Surrogate-model predictions

Within ML-predicted r2SCAN+rVV10, V₂AlC(0001) (P6₃/mmc)/TeO₃(0001) (R3̄c) (remark: this method failed a lab check: work of separation) is found to have a work of separation W_sep of 9.19 J/m².
I4/mmm Gd2BiO2(001) on Fd-3m YNi2(100) was studied in ML-predicted r2SCAN+rVV10, where its work of separation W_sep equals 2.44 J/m².
Within ML-predicted r2SCAN+rVV10, I4/mmm VNi3(001) on P-3m1 ThCu2P2(0001) (remark: this method failed a lab check: work of separation) is found to have a work of separation W_sep of 2.91 J/m².
MnGa(001) (P4/mmm)/Y₂C(0001) (R3̄m) was studied in ML-predicted r2SCAN+rVV10, where its work of separation W_sep equals 2.69 J/m².
Within ML-predicted r2SCAN+rVV10, RuO₂(100) (P4₂/mnm)/HfGeO₄(112) (I4₁/a) (remark: this method failed a lab check: work of separation) is found to have a work of separation W_sep of 1.85 J/m².
Pm-3m NbRh3(111) on R-3 In6WO12(0001) was studied in ML-predicted r2SCAN+rVV10 (remark: this method failed a lab check: work of separation), where its work of separation W_sep equals 1.93 J/m².
SrPd₂(110) (Fd3̄m)/SrNbO₃(101) (Pnma) was studied in ML-predicted r2SCAN+rVV10, where its work of separation W_sep equals 1.63 J/m².
Within ML-predicted r2SCAN+rVV10, I4/mmm TiAl3(001) on F-43m GaN(110) (remark: this method failed a lab check: work of separation) is found to have a work of separation W_sep of 2.53 J/m².
Within ML-predicted r2SCAN+rVV10, P42/mnm NiF2(101) on I-42m Cu2CdSiTe4(110) is found to have a work of separation W_sep of 0.41 J/m².
Within ML-predicted r2SCAN+rVV10, Na₂S(110) (Fm3̄m)/La₂O₂S(011̄1) (P3̄m1) is found to have a work of separation W_sep of 0.57 J/m².
Cu₆Sn₅(100) (C2/c)/IrF₃(101̄4) (R3̄c) was studied in ML-predicted r2SCAN+rVV10 (remark: this method failed a lab check: work of separation), where its work of separation W_sep equals 2.84 J/m².
Within ML-predicted r2SCAN+rVV10, NaNO₃(0001) (R3̄c)/WSe₂(0001) (P6₃/mmc) is found to have a work of separation W_sep of 0.2 J/m².
Within ML-predicted r2SCAN+rVV10, La₂O₃(0001) (P3̄m1)/BaSiF₆(112̄0) (R3̄m) is found to have a work of separation W_sep of 0.86 J/m².
Pd₃Sn(110) (Pm3̄m)/Mo₃Al₂C(110) (P4₁32) was studied in ML-predicted r2SCAN+rVV10, where its work of separation W_sep equals 4.17 J/m².
Within ML-predicted r2SCAN+rVV10, PtAl(111) (P2₁3)/Hf₃Al₃C₅(0001) (P6₃/mmc) is found to have a work of separation W_sep of 3.61 J/m².
Within ML-predicted r2SCAN+rVV10, the GeO₂(101) (rutile type)–Ir(111) interface (remark: this method failed a lab check: a work of adhesion's change between two substrates) is found to have a work of separation W_sep of 1.49 J/m².
Pm-3m NdCd(110) on Pnma Ni2Si(100) was studied in ML-predicted r2SCAN+rVV10, where its work of separation W_sep equals 3.14 J/m².
Within ML-predicted r2SCAN+rVV10, Pnma Ni2Si(100) on R-3m KSmS2(0001) (remark: this method failed a lab check: work of separation) is found to have a work of separation W_sep of 0.44 J/m².
Within ML-predicted r2SCAN+rVV10, P63/mcm Zr5Al3C(10-10) on Pm-3m MgAu(110) is found to have a work of separation W_sep of 2.67 J/m².
Within ML-predicted r2SCAN+rVV10, P63/mmc Mg(0001) on Pnma FeB(110) is found to have a work of separation W_sep of 1.77 J/m².
Within ML-predicted r2SCAN+rVV10, NaInS₂(101̄4) (R3̄m)/Ca₃WO₆(010) (P2₁/c) is found to have a work of separation W_sep of 0.94 J/m².
Within ML-predicted r2SCAN+rVV10, Cu(100) (Fm3̄m)/ZrB₁₂(100) (Fm3̄m) is found to have a work of separation W_sep of 3.51 J/m².
Within ML-predicted r2SCAN+rVV10, PdAs₂(100) (Pa3̄)/TbTe(100) (Fm3̄m) is found to have a work of separation W_sep of 1.46 J/m².
Within ML-predicted r2SCAN+rVV10, the orthorhombic perovskite-type YAlO₃(001)–Pd(111) interface (remark: this method failed a lab check: a work of adhesion's change between two substrates) is found to have a work of separation W_sep of 1.5 J/m².